InCrNbO6 in P42nm, (110) surface, from the bulk band edges by ML-hybrid DFT (HSE06) => ionisation energy 7.46 eV
C32H24Cl2Cu2N4O6 in P-1, (010) face, from the bulk band edges by ML-hybrid DFT (HSE06) => ionisation energy 5.52 eV